- Nb4AlBSc2 in P6_3/mmc: ML-r²SCAN formation energy -0.3 eV per atom